| Crystal | Theory | Remark | Electron barrier [eV] |
|---|---|---|---|
| monolayer antimonene on MoSi2(110) | ML-r2SCAN+rVV10 with HSE06 band edges | this method failed a lab check | 0.72 |
| TaC(100)/1L-Bi2Se3 contact | ML-r2SCAN+rVV10 with HSE06 band edges | this method failed a lab check | -0.89 |
| TaN(100)/1L-SnO contact | ML-r2SCAN+rVV10 with HSE06 band edges | this method failed a lab check | 1.52 |
| V(110)/1L-GeS contact | ML-r2SCAN+rVV10 with HSE06 band edges | this method failed a lab check | 1.19 |